Machine-learning estimates, not calculations

When the 0 state of As substituting C and migrating via a C vacancy in 4H-SiC is calculated with ML-estimated r2SCAN, the hopping barrier for long-range diffusion is 3.87 eV.
When the nearest-neighbour configuration of the Mn_i defect and the Mg_Hf substitutional defect in monoclinic HfO2 is calculated with surrogate HSE06 (remark: shallow levels aren't counted), the thermodynamic +3/+2 level above the valence band is 0.99 eV.
We ran ML-estimated HSE06 on a nearest-neighbor pair of C on the O site and Be replacing an Al atom in α-Al2O3 (space group R-3c) (remark: shallow levels aren't counted) and found that its ε(+1/-1) measured down from the conduction band edge is 4.41 eV.
We ran ML-estimated HSE06 on Hf on Ga's site next to In on Ga's site in wurtzite GaN and found that its binding energy (attraction positive) for Hf_Ga(+1) + In_Ga(0) → Hf_Ga–In_Ga(+1) is 0.02 eV.
We ran estimated HSE06 on palladium substituting for silicon next to an oxygen interstitial in diamond cubic Si (space group Fd-3m) (remark: shallow levels aren't counted) and found that its position of the 0/-1 level above the VBM is 0.94 eV.
When the interstitial Au atom in the +1 charge state in BeO (space group P63mc) (wurtzite) is calculated with ML-r2SCAN, the migration barrier is 0.76 eV.
We ran ML-estimated HSE06 on indium at a zirconium site paired with nitrogen in place of one oxygen atom in monoclinic ZrO2 (remark: shallow levels aren't counted) and found that its location of ε(+1/-2) above the valence band edge is 2.14 eV.
We ran ML-HSE on an interstitial vanadium atom adjacent to an interstitial Cl atom in diamond (C) and found that its binding energy (positive if they attract) (Cl_i(+1) + vanadium_i(+1) → Cl_i–vanadium_i(+2)) is 1.21 eV.
We ran ML-HSE06 on the 1NN complex of substitutional Be on the Si site with Se occupying one O site in α-quartz SiO2 (remark: shallow levels aren't counted) and found that its transition level above valence band (+1/0) is 2.29 eV.
When Cl on the As sublattice directly beside a vacancy left by a missing As atom in zinc-blende GaAs is calculated with surrogate HSE06 (remark: shallow levels aren't counted), the transition level above valence band (0/-1) is 1.25 eV.